Surrogate-model predictions

monoclinic zirconium oxide, vanadium in an interstitial position adjacent to an I atom occupying an O lattice site | ML-estimated HSE06 hybrid DFT | E$_{bind}$ (neutral defects, > 0 is attractive) 0.75 eV
bixbyite In2O3, Hf on In's site next to a vacancy of In | ML-predicted HSE06 | pair binding energy for a Fermi level at the host's own trapped hole's level -0.3 eV
Si3N4 (P63/m), Cd migration by the interstitial mechanism, β-phase, charge +2 | estimated HSE06 | long-range migration barrier 0.07 eV
HfO2, S in interstitial configuration in the 0 charge state, monoclinic | ML-r2SCAN | migration energy 1.7 eV